Formula; Theory; Remark; ρ [g/cm^3]
As16Ge58Te26 glass; ML-r2SCAN+rVV10; a learned potential made the glass; 5.34
Sn0.66Zn0.12W0.12In0.1O1.95 glass; ML-r2SCAN+rVV10; a learned potential made the glass; 6.59
AlBBaOxNy glass (Al:B:Ba = 50:38:12, O:N = 45:55); ML-r2SCAN+rVV10; a learned potential made the glass; 3.24
non-crystalline Al25Mo9Ni39Ti27; ML-r2SCAN; a learned potential made the glass; 6.24
Te0.75Al0.25 glass; ML-r2SCAN+rVV10; a learned potential made the glass; 5.04
AlSiCaOxNy glass (Al:Si:Ca = 48:34:18, O:N = 54:46); ML-r2SCAN+rVV10; a learned potential made the glass; 2.97
non-crystalline B8Nb13Zn79; ML-r2SCAN; a learned potential made the glass; 7.27
Zn0.68W0.17Ge0.15O1.49 glass; ML-r2SCAN+rVV10; a learned potential made the glass; 5.75